ML-r²SCAN predicts that Co2Nb8Sc9 (P-6m2, hexagonal) has a size of the spin polarisation at Fermi level of 1 %.
ML-r2SCAN+rVV10 gives C10H10BrClN2OS (P-1) a vibrational free energy (600 K) of 121 meV/atom.
ML-r2SCAN+rVV10 and r2SCAN predicts that TlBi2O3F (P21/m) has a hole polaron binding of 140 meV.
ML-r²SCAN gives La2IrGa6 (P4/mmm) an interband ε2 (0.5 eV) of 54.
ML-r²SCAN gives Au2FeHf6Ta2W5 (P-6m2, hexagonal) a volume of 18 Å³/atom.
ML-r²SCAN predicts that silver metaphosphate (AgPO3) (C2, monoclinic) has a highest phonon frequency of 1289 cm-1.
ML-r²SCAN gives Y2GaSn2 (C2/m) a cohesive energy of 4.2 eV/atom.
ML-r2SCAN+rVV10 and r2SCAN predicts that CdGa2Te2Se2 (I41/amd) has a highest polar longitudinal frequency of 261 cm-1.
ML-r²SCAN gives AgAu3In2Sr3Zn3 (Pm, monoclinic) a formation energy with spin-orbit coupling of -0.5 eV/atom.
ML-r2SCAN+rVV10 gives Mg6As2P3Se (C2/m) an elastic constant (C33) of 112 GPa.
ML-r²SCAN predicts that Ba3Pd2Cu2 (C2/m) has a Poisson ratio of 0.31.
ML-r²SCAN predicts that CoHf9Re4 (P63/mmc, hexagonal) has a Poisson ratio of 0.33.